Machine-learning estimates, not calculations

compound; space group; case; functional; remark; result
indium gallium zinc oxide (InGaZnO4); No. 10; potassium replacing zinc next to fluorine at an interstitial site, alloy in an ordered configuration; estimated HSE06; -; binding energy Eb ((K(Zn)–F(i))^{0} from K(Zn)^{0} + F(i)^{0}, positive if bound) 1.27 eV
rutile titanium dioxide; -; pair made of the H interstitial and the Cu interstitial (H(i)–Cu(i)); ML-HSE06; -; binding energy Eb ((Cu(i)–H(i))^{0} from Cu(i)^{0} + H(i)^{0}, positive if bound) 0.16 eV
wurtzite gallium nitride; -; pair made of a native Ga interstitial and a Fe atom occupying a Ga lattice site (Ga(i)–Fe(Ga)); ML-predicted HSE06; -; binding energy Eb ((Fe(Ga)–Ga(i))^{0} from Fe(Ga)^{-1} + Ga(i)^{+1}, positive if bound) 1.95 eV
zinc-blende boron arsenide; -; Ge interstitial migration, charge state 0; ML-HSE06; -; migration barrier 1.41 eV
wurtzite zinc oxide; -; vacancy-mediated Y diffusion on the Zn sublattice, charge state -1; ML-predicted r2SCAN; -; migration barrier 1.28 eV
cubic C (carbon); Fd-3m, No. 227; pair made of a native C interstitial and a substitutional Bi atom (C(i)–Bi(C)); ML-HSE06; shallow levels aren't counted; (-2/-1) CTL above the VBM 5.19 eV
monoclinic ZrO2; P21/c; N on O's site next to interstitial C; ML-predicted HSE06; -; binding energy Eb (Fermi energy at the conduction band edge, positive if bound) -0.26 eV
monoclinic HfO2; P21/c; Sc on Hf's site next to Si on Hf's site; ML-estimated HSE06; -; binding energy Eb (neutral pair from neutral constituents, positive if bound) 0.68 eV
diamond-cubic germanium; -; pair made of a substitutional Mn atom and a substitutional In atom (Mn(Ge)–In(Ge)); ML-HSE06; -; binding energy Eb ((In(Ge)–Mn(Ge))^{0} from In(Ge)^{-1} + Mn(Ge)^{+1}, positive if bound) 0.62 eV
2H-molybdenum disulfide; P6_3/mmc, No. 194; pair made of the K interstitial and the Cr interstitial (K(i)–Cr(i)); surrogate HSE06; -; binding energy Eb ((Cr(i)–K(i))^{+3} from Cr(i)^{+2} + K(i)^{+1}, positive if bound) -0.62 eV
zinc-blende boron nitride; -; pair made of an Y atom occupying a B lattice site and a Ga atom occupying a B lattice site (Y(B)–Ga(B)); surrogate HSE06; -; binding energy Eb ((Ga(B)–Y(B))^{-1} from Ga(B)^{-1} + Y(B)^{0}, positive if bound) 0.13 eV
alpha-Al2O3; R-3c; Be on Al's site next to Be on Al's site; estimated HSE06; shallow levels aren't counted; (0/+1) CTL above the VBM 1 eV
wurtzite beryllium oxide; -; Ge interstitial migration, charge state -2; surrogate HSE06; -; migration barrier 1.51 eV
tetragonal HfSiO4 (hafnium silicate); I4_1/amd, No. 141; pair made of a Fe atom occupying a Si lattice site and a Be atom occupying a Hf lattice site (Fe(Si)–Be(Hf)); ML-estimated HSE06; -; binding energy Eb ((Be(Hf)–Fe(Si))^{-4} from Be(Hf)^{-2} + Fe(Si)^{-2}, positive if bound) -0.88 eV
zinc-blende SiGe; -; pair made of a Nb atom occupying a Ge lattice site and a Ga atom occupying a Ge lattice site (Nb(Ge)–Ga(Ge)), ordered alloy structure; ML-estimated HSE06; -; binding energy Eb (Fermi energy at the valence band edge, positive if bound) 0.37 eV
quartz-type germanium dioxide; -; pair made of a W atom occupying a Ge lattice site and an Al atom occupying a Ge lattice site (W(Ge)–Al(Ge)); surrogate HSE06; -; binding energy Eb ((Al(Ge)–W(Ge))^{+1} from Al(Ge)^{-1} + W(Ge)^{+2}, positive if bound) 1.7 eV
β-Ga2O3; C2/m; Na on Ga's site next to Sn on Ga's site; estimated HSE06; shallow levels aren't counted; (-1/0) CTL above the VBM 1.01 eV
diamond cubic Si; Fd-3m; interstitial Fe next to interstitial Ni; ML-predicted HSE06; -; binding energy Eb ((Fe(i)–Ni(i))^{+1} from Fe(i)^{+1} + Ni(i)^{0}, positive if bound) 0.18 eV
ZnTe; F-43m; C migration by the vacancy mechanism, zinc-blende, on Zn's site, paired with a vacancy of Zn, charge 0; ML-predicted r2SCAN; -; migration barrier 2.12 eV
monoclinic HfZrO4 (HZO); Pc, No. 7; pair made of a Si atom occupying a Hf lattice site and a Be atom occupying a Zr lattice site (Si(Hf)–Be(Zr)), ordered alloy structure; surrogate HSE06; -; binding energy Eb ((Be(Zr)–Si(Hf))^{0} from Be(Zr)^{0} + Si(Hf)^{0}, positive if bound) 1.16 eV
tetragonal strontium titanate; -; pair made of an Y atom occupying a Sr lattice site and an Ag atom occupying a Ti lattice site (Y(Sr)–Ag(Ti)); ML-estimated HSE06; -; binding energy Eb (Fermi energy at the conduction band edge, positive if bound) 0.11 eV
alpha-quartz silica; P3_221, No. 154; pair made of the Fe interstitial and a P atom occupying a Si lattice site (Fe(i)–P(Si)); surrogate HSE06; shallow levels aren't counted; (0/+1) CTL above the VBM 5.47 eV
Ag; Fm-3m; H migration by the vacancy mechanism, fcc, on Ag's site, paired with a vacancy of Ag; ML-predicted r2SCAN; -; migration barrier 0.55 eV
4H-SiC; P63mc; interstitial Na next to interstitial O; ML-HSE06; -; binding energy Eb ((Na(i)–O(i))^{+1} from Na(i)^{+1} + O(i)^{0}, positive if bound) 0.73 eV